Surrogate-model predictions

* monoclinic HfO₂ (P2₁/c), interstitial Li paired with interstitial F (Liᵢ–Fᵢ): estimated HSE06 binding energy of the complex (Fermi energy at the conduction band edge, isolated defects minus complex) 0.16 eV
* 2H-MoS₂, S self-interstitial paired with substitutional Si on the Mo site (Sᵢ–Si_Mo): ML-predicted HSE06 binding energy of the complex (Si_Mo× + Sᵢ× ⇌ (Si_Mo–Sᵢ)×, isolated defects minus complex) 1.92 eV
* diamond cubic Si (Fd-3m), interstitial O paired with interstitial Cu (Oᵢ–Cuᵢ): estimated HSE06 binding energy of the complex (neutral defects, isolated defects minus complex) 0.24 eV
* orthorhombic Si₂N₂O (Cmc2₁), vanadium diffusing interstitially, q = +3: estimated HSE06 migration barrier 0.87 eV
* zircon-type ZrSiO₄, O self-interstitial paired with substitutional Mn on the Si site (Oᵢ–Mn_Si): surrogate HSE06 binding energy of the complex (neutral defects, isolated defects minus complex) 0.88 eV
* antiferrodistortive SrTiO₃, interstitial Li paired with interstitial H (Liᵢ–Hᵢ): estimated HSE06 binding energy of the complex (Hᵢ• + Liᵢ• ⇌ (Hᵢ–Liᵢ)••, isolated defects minus complex) -0.04 eV
* wurtzite ZnO (P63mc), Ca on Zn's site next to a vacancy of Zn: surrogate HSE06 binding energy of the complex (neutral defects, isolated defects minus complex) 0.41 eV
* α-Al2O3 (R-3c), Cd on Al's site next to Sn on Al's site: ML-estimated HSE06 (remark: shallow levels aren't counted) (+/0) charge transition level above the VBM 0.56 eV
* bixbyite Y₂O₃, substitutional S on the O site paired with substitutional C on the O site (SO–CO): ML-predicted HSE06 binding energy of the complex (neutral defects, isolated defects minus complex) 1.24 eV
* 4H-SiC (P6₃mc), C self-interstitial paired with substitutional Ca on the C site (Cᵢ–Ca_C): ML-HSE06 (remark: shallow levels aren't counted) (2+/+) charge transition level above the VBM 1.08 eV
* beta-Ga₂O₃, substitutional Si on the Ga site paired with substitutional Ag on the Ga site (SiGa–AgGa): ML-HSE06 binding energy of the complex (neutral defects, isolated defects minus complex) 3.35 eV
* monoclinic ZrO2 (P21/c), La on Zr's site next to Na on Zr's site: estimated HSE06 binding energy of the complex (La_Zr′ + Na_Zr′′′ ⇌ (La_Zr–Na_Zr)′′′′, isolated defects minus complex) -0.33 eV
* bixbyite In₂O₃ (Ia-3), migration of the P_O–V_O pair, q = +1: surrogate r2SCAN migration barrier 2.28 eV
* HfZrO₄ (Pc), interstitial Be paired with substitutional Re on the Zr site (Beᵢ–Re_Zr), an ordered alloy: ML-estimated HSE06 binding energy of the complex (Fermi energy at mid-gap, isolated defects minus complex) 0.05 eV
* BeO (P63mc), Ga migration by the interstitial mechanism, wurtzite, charge +1: surrogate r2SCAN migration barrier 0.93 eV
* wurtzite GaN (P63mc), Hf on Ga's site next to interstitial C: surrogate HSE06 binding energy of the complex (Hf_Ga• + Cᵢ′ + e⁻ ⇌ (Hf_Ga–Cᵢ)′, isolated defects minus complex) 1.24 eV
* w-AlN, substitutional Y on the Al site paired with substitutional Te on the N site (YAl–TeN): surrogate HSE06 (remark: shallow levels aren't counted) (2+/+) charge transition level above the VBM 0.9 eV
* CuAu-type InGaAs₂, substitutional Mg on the Ga site paired with substitutional Al on the Ga site (MgGa–AlGa), an ordered alloy: surrogate HSE06 binding energy of the complex (neutral defects, isolated defects minus complex) -0.03 eV
* cubic BAs, interstitial K paired with substitutional S on the As site (Kᵢ–S_As): estimated HSE06 binding energy of the complex (S_As′ + Kᵢ• ⇌ (S_As–Kᵢ)×, isolated defects minus complex) 0.96 eV
* BN (F-43m), substitutional Ti on the B site paired with substitutional Si on the B site (TiB–SiB): ML-estimated HSE06 (remark: shallow levels aren't counted) (0/-) charge transition level above the VBM 5.58 eV
* zinc-blende GaP (F-43m), F on P's site next to In on Ga's site: surrogate HSE06 (remark: shallow levels aren't counted) (2+/+) charge transition level above the VBM 0.82 eV
* rutile GeO2 (P42/mnm), C on Ge's site next to Ga on Ge's site: surrogate HSE06 binding energy of the complex (Fermi energy at mid-gap, isolated defects minus complex) 0.21 eV
* cubic InP (F-43m), substitutional Re on the In site paired with substitutional Ga on the P site (ReIn–GaP): estimated HSE06 binding energy of the complex (Ga_P′ + Re_In• ⇌ (Ga_P–Re_In)×, isolated defects minus complex) 1.57 eV
* alpha-quartz SiO₂ (P3₂21), interstitial K paired with substitutional Fe on the Si site (Kᵢ–Fe_Si): ML-predicted HSE06 (remark: shallow levels aren't counted) (+/0) charge transition level above the VBM 1.32 eV
* CoSi2 (Fm-3m), Te migration by the vacancy mechanism, fluorite-type, on Co's site, paired with a vacancy of Co: ML-r2SCAN migration barrier 3.12 eV
* tungstenite (WS₂) (P6₃/mmc), substitutional O on the S site paired with substitutional Li on the W site (OS–LiW): surrogate HSE06 (remark: shallow levels aren't counted) (0/-) charge transition level above the VBM 0.2 eV
* TaC (Fm-3m), Ge migration by the vacancy mechanism, rock-salt, on Ta's site, paired with a vacancy of Ta: surrogate r2SCAN migration barrier 4.37 eV
* diamond-cubic Ge (Fd-3m), interstitial vanadium paired with a substitutional Si atom: ML-estimated HSE06 (remark: shallow levels aren't counted) (+/0) charge transition level below the CBM 0.11 eV
* MgO (Fm-3m), Re on Mg's site next to S on O's site: ML-estimated HSE06 (remark: shallow levels aren't counted) (0/-) charge transition level above the VBM 5.78 eV
* rutile (TiO₂), interstitial Co paired with substitutional Sn on the Ti site (Coᵢ–Sn_Ti): estimated HSE06 binding energy of the complex (Fermi level at the host's own trapped hole's level, isolated defects minus complex) 0.05 eV
* C (Fd-3m), interstitial Ni paired with a vacancy (Niᵢ–V_C): estimated HSE06 binding energy of the complex (V_C′ + Niᵢ× ⇌ (V_C–Niᵢ)′, isolated defects minus complex) 6.17 eV
* A-type La₂O₃, interstitial Mn paired with substitutional C on the O site (Mnᵢ–C_O): estimated HSE06 binding energy of the complex (C_O•••• + Mnᵢ• ⇌ (C_O–Mnᵢ)•••••, isolated defects minus complex) 0.43 eV